## orthorhombic As2 Ba1 Fr2(201) (No. 62), from the bulk band edges
ML-HSE06 results
ionization potential: 2.3 eV